amorphous Ge9As85Sb6 / ML-r2SCAN with HSE06's shift (remark: a learned potential made the glass; this method failed a lab check) / estimated Tauc gap 0.74 eV
melt-quenched amorphous Te-Se-Sb-As (33 at.% Se, 22 at.% Sb and 9 at.% As, balance Te) / ML-r2SCAN with HSE06's shift (remark: a learned potential made the glass; this method failed a lab check) / estimated Tauc gap 0.83 eV
melt-quenched amorphous Se-Ga (27 at.% Ga, balance Se) / ML-r2SCAN with HSE06's shift (remark: a learned potential made the glass; this method failed a lab check) / estimated Tauc gap 1.40 eV
melt-quenched amorphous BiTaCaON (15.1 at.% Bi, 14.8 at.% Ta, 8.9 at.% Ca, 46.5 at.% O and 14.7 at.% N) / ML-r2SCAN with HSE06's shift (remark: a learned potential made the glass; this method failed a lab check) / estimated Tauc gap 3.23 eV
amorphous Nb39Ta30Zr25Si6 oxide / ML-r2SCAN with HSE06's shift (remark: a learned potential made the glass; this method failed a lab check) / estimated Tauc gap 4.39 eV
melt-quenched amorphous HfLaON (28.5 at.% Hf, 7.1 at.% La, 58 at.% O and 6.4 at.% N) / ML-r2SCAN with HSE06's shift (remark: a learned potential made the glass; this method failed a lab check) / estimated Tauc gap 4.30 eV
melt-quenched amorphous tantalum hafnium tellurium oxide (Ta₀.₄Hf₀.₃₄Te₀.₂₆O₂.₂) / ML-r2SCAN with HSE06's shift (remark: a learned potential made the glass; this method failed a lab check) / estimated Tauc gap 4.28 eV
melt-quenched amorphous zirconium tantalum titanium scandium oxide (Zr₀.₅₅Ta₀.₂₅Ti₀.₁₁Sc₀.₀₉O₂.₀₈) / ML-r2SCAN with HSE06's shift (remark: a learned potential made the glass; this method failed a lab check) / estimated Tauc gap 4.57 eV